Machine-learning estimates, not calculations

Crystal & Symmetry & System & Functional & Remark & Result \\
\hline
CaF2 & Fm-3m & Y_Ca bound to a nearest-neighbour Ca vacancy in charge state -1, fluorite-type & estimated r2SCAN & - & activation energy for migration 2.64 eV \\
BN & F-43m & C on B's site next to interstitial Li & ML-HSE06 & - & binding energy in the neutral charge state 3.18 eV \\
GeO2 & P42/mnm & Br migration by the interstitial mechanism, rutile, charge -1 & estimated r2SCAN & - & kinetic barrier to long-range diffusion 0.55 eV \\
α-Al2O3 & - & single Zr atom replacing Al immediately neighbouring Ba substituting for Al & ML-estimated HSE06 & shallow levels aren't counted & +2/+1 thermodynamic level (from VBM) 0.85 eV \\
tetragonal SrTiO3 & - & Sn at a Ti site next to a N interstitial & surrogate HSE06 & - & neutral complex dissociation energy -0.12 eV \\
silicon & - & K occupying one Si site paired with the P_Si substitutional defect at nearest-neighbour distance & surrogate HSE06 & shallow levels aren't counted & 0/-1 level relative to the VBM 0.74 eV \\
C & Fd-3m & Au on C's site next to Se on C's site & ML-predicted HSE06 & - & stabilization energy of the pair in Au_C(-1) + Se_C(+1) → Au_C–Se_C(0) 4.84 eV \\
bixbyite In2O3 & - & Mg_In-Na_In pair & ML-HSE06 & - & binding energy for Mg_In(-1) + Na_In(-1) → Mg_In–Na_In(-2) 0.16 eV \\
monoclinic HfO2 & - & interstitial Cu next to interstitial H & ML-predicted HSE06 & shallow levels aren't counted & transition level above valence band (+3/+2) 2.06 eV \\
rutile TiO2 & P42/mnm & complex of Hf at a Ti site and S on the O site & ML-HSE06 & - & charge-conserving binding energy for Hf_Ti(0) + S_O(0) → Hf_Ti–S_O(0) -0.2 eV \\
beta-Ga2O3 & C2/m & Ni_i-O_i complex & ML-predicted HSE06 & - & binding energy with the Fermi level at the conduction band's bottom 0.78 eV \\
wurtzite AlN & P63mc & germanium on the aluminum site next to niobium on the aluminum site & surrogate HSE06 & - & binding energy (positive if they attract) (Ge_Al(+1) + Nb_Al(+2) → Ge_Al–Nb_Al(+3)) -1.05 eV \\